Machine-learning estimates, not calculations

When a missing oxygen atom complexed with a tin-for-aluminum substitution in rhombohedral perovskite LaAlO₃ is calculated with estimated HSE06 hybrid DFT, the binding energy (positive if they attract) (Sn_Al(+1) + v_O(+2) → Sn_Al–v_O(+3)) is -0.29 eV. We ran ML-HSE06 hybrid DFT on interstitial manganese complexed with a nitrogen-for-oxygen substitution in cassiterite (SnO₂) and found that its binding energy (positive if they attract) (N_O(0) + Mn_i(+4) → N_O–Mn_i(+4)) is 0.75 eV. When interstitial hydrogen complexed with a beryllium-for-gallium substitution in zinc-blende GaAs is calculated with ML-estimated HSE06 hybrid DFT, the binding energy (positive if they attract) (between neutral defects) is 2.09 eV. When interstitial sodium complexed with interstitial chromium in sapphire (Al₂O₃) is calculated with ML-predicted HSE06 hybrid DFT, the binding energy (positive if they attract) (Cr_i(-1) + Na_i(-1) → Cr_i–Na_i(-2)) is 0.78 eV. When interstitial nitrogen complexed with a calcium-for-zirconium substitution in baddeleyite (ZrO₂) is calculated with surrogate HSE06 hybrid DFT, the binding energy (positive if they attract) (Ca_Zr(-2) + N_i(+2) → Ca_Zr–N_i(0)) is 1.47 eV. When interstitial nickel complexed with a lithium-for-copper substitution in cuprite Cu₂O is calculated with ML-estimated HSE06 hybrid DFT, the binding energy (positive if they attract) (Li_Cu(0) + Ni_i(+1) → Li_Cu–Ni_i(+1)) is 0.32 eV. When interstitial cobalt complexed with a substitutional bismuth dopant in diamond cubic Si (Fd3̄m) is calculated with estimated HSE06 hybrid DFT, the binding energy (positive if they attract) (Fermi level at the valence band's top) is -0.42 eV. When interstitial vanadium complexed with a magnesium-for-silicon substitution in quartz (SiO₂) (P3₂21) is calculated with ML-predicted HSE06 hybrid DFT, the binding energy (positive if they attract) (Mg_Si(0) + vanadium_i(+2) → Mg_Si–vanadium_i(+2)) is 2.8 eV. We ran ML-HSE06 hybrid DFT on interstitial chromium complexed with a missing oxygen atom in baddeleyite-type HfO₂ and found that its binding energy (positive if they attract) (Fermi level at mid-gap) is 0.26 eV. When an indium-on-oxygen antisite defect complexed with a hafnium-for-zinc substitution in InGaZnO₄ (P2/m) (ordered alloy structure) is calculated with ML-HSE06 hybrid DFT, the binding energy (positive if they attract) (between neutral defects) is 1.9 eV. We ran ML-HSE06 hybrid DFT on a silicon-for-zinc substitution complexed with a gallium-for-zinc substitution in ZnTe (F4̄3m) and found that its binding energy (positive if they attract) (Fermi level at the valence band's top) is -0.43 eV. We ran ML-predicted HSE06 hybrid DFT on interstitial oxygen complexed with an oxygen-for-selenium substitution in 2H-WSe₂ and found that its binding energy (positive if they attract) (O_Se(0) + O_i(-2) → O_Se–O_i(-2)) is 0.48 eV. When a scandium-for-indium substitution complexed with a silver-for-indium substitution in bixbyite In₂O₃ is calculated with ML-estimated HSE06 hybrid DFT, the binding energy (positive if they attract) (Ag_In(-2) + Sc_In(0) → Ag_In–Sc_In(-2)) is 0.07 eV. When Hf on B's site next to Hf on B's site in h-BN (P63/mmc) is calculated with ML-estimated HSE06 hybrid DFT, the binding energy (positive if they attract) (between neutral defects) is 1.78 eV. When a hafnium-for-gallium substitution complexed with an arsenic-for-nitrogen substitution in wurtzite GaN is calculated with ML-predicted HSE06 hybrid DFT, the binding energy (positive if they attract) (Fermi level at mid-gap) is -0.17 eV. We ran ML-HSE06 hybrid DFT on B on Ge's site next to interstitial Cu in diamond-cubic Ge (Fd-3m) and found that its binding energy (positive if they attract) (Fermi level at the valence band's top) is 0.39 eV.